ML estimates for real and hypothetical materials

ML-DFT-r2SCAN run on Mn2 Pr1 in Fd3̄m finished: bulk over shear modulus = 1.47